In0.75Al0.25P/In0.3125Ga0.6875As on InP(001); ML-HSE06 + SOC (remark: this method failed a lab check); VBO (In₀.₇₅Al₀.₂₅P − In₀.₃₁₂₅Ga₀.₆₈₇₅As) -0.56 eV
In0.3125Ga0.6875As0.75Sb0.25/AlAs0.75Sb0.25 on GaAs(001); ML-HSE06 + SOC (remark: this method failed a lab check); VBO (In₀.₃₁₂₅Ga₀.₆₈₇₅As₀.₇₅Sb₀.₂₅ − AlAs₀.₇₅Sb₀.₂₅) 0.59 eV
MgSe₀.₅₆₂₅S₀.₄₃₇₅/In₀.₃₁₂₅Al₀.₆₈₇₅As₀.₃₁₂₅Sb₀.₆₈₇₅ interface, strained to InP (001); ML-HSE06 + SOC (remark: this method failed a lab check); VBO (MgS₀.₄₃₇₅Se₀.₅₆₂₅ − In₀.₃₁₂₅Al₀.₆₈₇₅As₀.₃₁₂₅Sb₀.₆₈₇₅) -2.43 eV
AlSb₀.₁₂₅As₀.₈₇₅/Ge₀.₆₂₅Si₀.₃₇₅ interface, strained to AlAs (001); ML-HSE06 + SOC (remark: this method failed a lab check); VBO (AlAs₀.₈₇₅Sb₀.₁₂₅ − Si₀.₃₇₅Ge₀.₆₂₅) -0.65 eV
In0.375Ga0.625As/In0.125Al0.875As on In0.1875Al0.8125As(001); ML-HSE06 + SOC (remark: this method failed a lab check); VBO (In₀.₃₇₅Ga₀.₆₂₅As − In₀.₁₂₅Al₀.₈₇₅As) 0.53 eV
InP/Ge on GaAs(110); ML-HSE06 + SOC (remark: this method failed a lab check); VBO (InP − Ge) -0.76 eV
In₀.₂₅Ga₀.₇₅As₀.₁₂₅Sb₀.₈₇₅/AlSb₀.₉₃₇₅As₀.₀₆₂₅ interface, strained to InP (001); ML-HSE06 + SOC (remark: this method failed a lab check); VBO (In₀.₂₅Ga₀.₇₅As₀.₁₂₅Sb₀.₈₇₅ − AlAs₀.₀₆₂₅Sb₀.₉₃₇₅) 0.50 eV
In₀.₂₅Al₀.₅₆₂₅Ga₀.₁₈₇₅As₀.₀₆₂₅P₀.₉₃₇₅/Al₀.₅Ga₀.₅As₀.₉₃₇₅P₀.₀₆₂₅ interface, strained to GaAs (001); ML-HSE06 + SOC (remark: this method failed a lab check); VBO (In₀.₂₅Al₀.₅₆₂₅Ga₀.₁₈₇₅As₀.₀₆₂₅P₀.₉₃₇₅ − Al₀.₅Ga₀.₅As₀.₉₃₇₅P₀.₀₆₂₅) -0.40 eV
InSb₀.₁₂₅P₀.₈₇₅/Al₀.₃₇₅In₀.₆₂₅P interface, strained to InP (110); ML-HSE06 + SOC (remark: this method failed a lab check); VBO (InP₀.₈₇₅Sb₀.₁₂₅ − In₀.₆₂₅Al₀.₃₇₅P) 0.43 eV
MgS0.0625Te0.9375/Cd0.25Mg0.75Te on CdTe(001); ML-HSE06 + SOC (remark: this method failed a lab check); VBO (MgS₀.₀₆₂₅Te₀.₉₃₇₅ − Cd₀.₂₅Mg₀.₇₅Te) -0.15 eV
Ga₀.₅₆₂₅In₀.₄₃₇₅As/In₀.₅Al₀.₅As₀.₆₂₅Sb₀.₃₇₅ interface, strained to InAs₀.₈₁₂₅Sb₀.₁₈₇₅ (110); ML-HSE06 + SOC (remark: this method failed a lab check); VBO (In₀.₄₃₇₅Ga₀.₅₆₂₅As − In₀.₅Al₀.₅As₀.₆₂₅Sb₀.₃₇₅) 0.07 eV
gallium antimonide/Cd₀.₁₂₅Mg₀.₈₇₅S₀.₂₅Te₀.₇₅ interface, strained to InAs (110); ML-HSE06 + SOC (remark: this method failed a lab check); VBO (GaSb − Cd₀.₁₂₅Mg₀.₈₇₅S₀.₂₅Te₀.₇₅) 1.49 eV
In0.9375Al0.0625As0.5625P0.4375/In0.8125Ga0.1875As0.625P0.375 on AlSb(001); ML-HSE06 + SOC (remark: this method failed a lab check); VBO (In₀.₉₃₇₅Al₀.₀₆₂₅As₀.₅₆₂₅P₀.₄₃₇₅ − In₀.₈₁₂₅Ga₀.₁₈₇₅As₀.₆₂₅P₀.₃₇₅) -0.10 eV
Al0.625Ga0.375As0.9375P0.0625/AlP on GaAs(001); ML-HSE06 + SOC (remark: this method failed a lab check); VBO (Al₀.₆₂₅Ga₀.₃₇₅As₀.₉₃₇₅P₀.₀₆₂₅ − AlP) 0.54 eV
Zn₀.₇₅Mg₀.₂₅O/Ga₀.₆₂₅Al₀.₃₇₅N interface, strained to GaN (0001); ML-HSE06 + SOC (remark: this method failed a lab check); VBO (Mg₀.₂₅Zn₀.₇₅O − Al₀.₃₇₅Ga₀.₆₂₅N) 0.14 eV
CdSe₀.₆₂₅S₀.₃₇₅/Mg₀.₈₇₅Cd₀.₁₂₅Se interface, strained to GaSb (001); ML-HSE06 + SOC (remark: this method failed a lab check); VBO (CdS₀.₃₇₅Se₀.₆₂₅ − Cd₀.₁₂₅Mg₀.₈₇₅Se) 0.45 eV